Estimates, from a fitted model

Columns: ML-estimated band gap [electronvolts]; ML-estimated θ_D [K]; ML-estimated formation enthalpy [eV/atom]; ML-estimated thermal conductivity [W/mK]; ML-estimated average atomic volume [Å³]
Tl₄SiS₄ = 2.14 123 -0.56 0.43 26.9
Li₇Se₆Ti₂ = 1.20 280 -1.34 1.6 19.03
Al₀.₀₆Ga₀.₉₄Ag₁.₇₅Sb₅.₇₅Se₁₁ = 1.02 170 -0.29 0.55 26.3
AgCd₀.₉₇Zn₀.₀₃AsS₃ = 2.13 201 -0.34 0.50 22.0
Cs₃Sb₁.₀₃Bi₀.₉₇Cl₉ = 2.81 150 -1.59 0.31 33.5
BeSiSb₂ = 1.17 335 -0.01 38 24.0
Hg₀.₂Zn₀.₈Ga₂Se₄ = 2.23 244 -0.75 2.2 24.1
SiAg₂HgTe₄ = 0.90 146 -0.14 0.50 30.2
CsSn₀.₉₂Te₀.₀₈Br₂Cl = 1.86 134 -1.44 0.42 37.5
NaSiBS₄ = 3.97 303 -0.91 2.5 20.5
CsNbMo₀.₂₅W₀.₇₅O₆ = 3.27 316 -2.49 1.3 15.79
Cs2In3AgSe6 = 1.79 151 -0.87 0.49 32.8
Pr₃Sn₂S₈Br = 1.87 251 -1.59 0.78 23.6
Eu4Ga3Hg6Sb3Se21 = 1.60 167 -0.83 0.48 26.8
Cd₂ZnF₂O₂ = 3.79 318 -1.90 2.8 12.81
R3̄m GdOBr₀.₀₁F₀.₉₉ = 6.52 386 -4.16 4.1 13.90
Tl₀.₀₅In₀.₉₅P = 1.32 292 -0.32 16 25.5
C₄H₁₉Cs₁₉Cd₇N₄Se₁₉ = 2.43 138 -0.67 0.57 26.3
CsCr₀.₁Rh₀.₉Se₂O₆ = 2.50 238 -1.23 1.6 16.63
CaSb₂H₄O₄ = 3.14 267 -1.29 1.9 13.67
In₀.₈₅Al₀.₁₅P = 1.75 318 -0.41 11 24.6
CaY2O4 = 5.65 493 -3.74 2.9 13.82
Cs₃Sr₀.₉₆Ca₀.₀₄MnN₃ = 0.81 160 -0.48 1.1 26.5
Rb₂TlTaSe₄ = 2.13 115 -1.05 0.49 33.5